Surrogate-model predictions

{"formula": "monoclinic HfO2", "sg": "P21/c", "case": "one C atom in place of a host O atom next to the Cd-on-Hf substitution", "xc": "estimated HSE06", "binding energy for all-neutral constituents [eV]": 5.64}
{"formula": "silicon (Si)", "case": "vanadium interstitial neighboring a substitutional C dopant", "xc": "ML-predicted HSE06 hybrid DFT", "binding energy Eb for C_Si^{0} + vanadium_i^{0} ⇌ (C_Si-vanadium_i)^{0} (positive means attraction) [eV]": 0.26}